Surrogate-model predictions for possibly hypothetical materials (not first-principles results)

Formula  Space group  Case  Theory  Remark  ε(0/−1) − E$_{v}$ [eV]
Mg$_{2}$Sr$_{2}$Ge$_{2}$SbP$_{19}$  C2  V$_\text{P}$  ML-DD-RSH-CAM  further charges may be stable  1.12